Pt2IrGa6Ba3 [P4/nmm, no. 129]
functional: ML-DFT (r2SCAN)
cohesive energy including spin-orbit coupling: 3.94 eV/atom